Hf2Ni/SiGe(100) stack / ML-DFT-r2SCAN / interface energy -0.13 J/m²
TiH2/Si(100) stack / ML-DFT-r2SCAN / interface energy 1.15 J/m²
Zr5Pb3 on AlGaSb2(001) / ML-DFT-r2SCAN / interface energy -0.02 J/m²
YIr2/Si(110) stack / ML-DFT-r2SCAN / interface energy -0.19 J/m²
Os on F-terminated diamond(110) / ML-DFT-r2SCAN / interface energy -1.11 J/m²
Ir2Si/β-Ga2O3(100) stack / ML-DFT-r2SCAN / interface energy 1.25 J/m²
Eu on c-BN(001) / ML-DFT-r2SCAN / interface energy 2.28 J/m²
FeB4/β-Ga2O3(-201) stack / ML-DFT-r2SCAN / interface energy 1.08 J/m²
ZrRu2/AlN(000-1) stack / ML-DFT-r2SCAN / interface energy 1.76 J/m²
NbB/CdTe(001) stack / ML-DFT-r2SCAN / interface energy 1.66 J/m²
Sc3FeC4 on Si(001), with segregated Te / ML-DFT-r2SCAN / interface energy 0.39 J/m²
Fe3Si/BAs(001) stack / ML-DFT-r2SCAN / interface energy 2.11 J/m²
IrGe/c-BN(001) stack / ML-DFT-r2SCAN / interface energy 4.43 J/m²
ScPd/diamond(100) stack / ML-DFT-r2SCAN / interface energy 2.92 J/m²
NbNi3 on CdTe(110) / ML-DFT-r2SCAN / interface energy 1.15 J/m²
Nb3In/Ga2AsP(110) stack / ML-DFT-r2SCAN / interface energy 0.45 J/m²